compound & symmetry & theory & remark & predicted energy band gap [eV] \\
\hline
Fe1 O8 P2 Sm1 & P$\bar{3}$ & ML-HSE06 & 4f levels left out & 3.9 \\